# Values estimated by a neural network for real and hypothetical materials

orthorhombic As2O5, point defect C_O | ML-r2SCAN with HSE06 band edges (remark: further charges may be stable) | (+/0) charge transition level above the VBM: 2.63 eV